Per our discussion, HoPdSe2 (space group F-43m) has an ML-estimated lattice parameter a of 5.918 ångströms.
# room-temperature ML-estimated band gap for BaLiAs (Pnma)
value = '1.45 eV'